Estimates for ideal, clean interfaces

- MgAs<sub>4</sub> (100)/Cu<sub>2</sub>ZnGeSe<sub>4</sub> (001) interface: estimated r2SCAN+rVV10 W<sub>sep</sub> 0.72 J/m^2
- NbAs (101)/cubic SrZrO<sub>3</sub> (110) interface: estimated r2SCAN+rVV10 (remark: this method failed a lab check: work of separation) W<sub>sep</sub> 2 J/m^2
- Pm-3m AuZn(110) on P42/mnm TiO2(110): estimated r2SCAN+rVV10 (remark: this method failed a lab check: work of separation) W<sub>sep</sub> 0.85 J/m^2
- Ag (100)/ZrSi (010) interface: estimated r2SCAN+rVV10 W<sub>sep</sub> 2.19 J/m^2
- SrAg<sub>5</sub> (10-10)/Nb<sub>6</sub>C<sub>5</sub> (11-1) interface: estimated r2SCAN+rVV10 W<sub>sep</sub> 2.31 J/m^2
- TmAu (100)/Ta (100) interface: estimated r2SCAN+rVV10 W<sub>sep</sub> 3.5 J/m^2
- R-3c AlF3(01-12) on R-3m SrZrN2(10-14): estimated r2SCAN+rVV10 W<sub>sep</sub> 0.58 J/m^2
- Fm-3m ScSe(100) on P4/nmm NdSF(001): estimated r2SCAN+rVV10 (remark: this method failed a lab check: work of separation) W<sub>sep</sub> 1.49 J/m^2